Properties predicted by machine learning for materials that may not exist (not first-principles results)

ML-r2SCAN and HSE06 predicts that AgTiTeO6 (C2/c) has a total infrared intensity of 9290 km/mol.

ML-r²SCAN predicts that Sc6Na2N (Fm-3m) has a permittivity at 633 nm (ε1) of -4.

ML-r²SCAN gives Y6Sn2Po3Ge (R-3m) an interband ε2 (1.25 eV) of 15.

ML-r2SCAN+rVV10 shifted to the HSE06 gap gives CuBrCl (P-1) a birefringence at long wavelengths of 0.7.